These calculated values have been blurred a little, so none is exact.

Approximate HSE06 with spin–orbit coupling predicts the electron barrier from the first layer into the second for the InAlP (In fraction 0.1875)/AlAsP (P fraction 0.625) heterojunction on a (001) In0.1875Al0.8125P substrate to be 0.01 eV.
Within the approximate HSE06 with spin–orbit coupling approximation, the electron barrier from the first layer into the second for the AlGaAs (Al fraction 0.5)/AlAsP (P fraction 0.1875) heterojunction on a (001) Al0.5Ga0.5As substrate takes the value -0.40 eV.
What does approximate HSE06 with spin–orbit coupling give for the electron barrier from the first layer into the second of the GaN/AlGaN (Al fraction 0.25) heterojunction on a (0001) GaN substrate? about 0.48 eV.
The predicted electron barrier from the first layer into the second for the Ge/In0.125Ga0.875As0.5625P0.4375 heterojunction on a (110) GaAs substrate (remark: this method failed a lab check: barrier for electrons), using approximate HSE06 with spin–orbit coupling, is -0.03 eV.
The approximate HSE06 with spin–orbit coupling prediction for the electron barrier from the first layer into the second of CdTe/Cd0.625Mg0.375Te on CdTe(001) is 0.36 eV.
The approximate HSE06 with spin–orbit coupling data give the electron barrier from the first layer into the second for the SiGe (Ge fraction 0.78125)/SiGe (Ge fraction 0.65625) heterojunction on a (001) Si0.34375Ge0.65625 substrate as 0.05 eV.
The electron barrier from the first layer into the second for the GaAsSb (Sb fraction 0.75)/InGaAs (In fraction 0.9375) heterojunction on a (001) GaSb substrate, according to approximate HSE06 with spin–orbit coupling, is -0.39 eV.
The value we adopt for the approximate HSE06 with spin–orbit coupling electron barrier from the first layer into the second of the SiGe (Ge fraction 0.75)/SiGe (Ge fraction 0.59375) heterojunction on a (001) Si0.40625Ge0.59375 substrate is about 0.01 eV.
Using approximate HSE06 with spin–orbit coupling, we find that the electron barrier from the first layer into the second for the InAlSb (In fraction 0.0625)/InGaSb (In fraction 0.25) heterojunction on a (001) Al0.9375Ga0.0625Sb substrate is -0.52 eV.
The electron barrier from the first layer into the second obtained with approximate HSE06 with spin–orbit coupling for the AlGaAs (Al fraction 0.5625)/AlAsP (P fraction 0.1875) heterojunction on a (001) GaAs substrate is about -0.44 eV.
The approximate HSE06 with spin–orbit coupling functional places the electron barrier from the first layer into the second for the In0.4375Al0.5Ga0.0625Sb/In0.125Ga0.875As0.25Sb0.75 heterojunction on a (001) Al0.6875Ga0.3125Sb substrate at -0.6 eV.
The approximate HSE06 with spin–orbit coupling value of the electron barrier from the first layer into the second for the In0.625Al0.3125Ga0.0625P/In0.3125Al0.6875As0.3125P0.6875 heterojunction on a (001) GaAs substrate is about -0.2 eV.
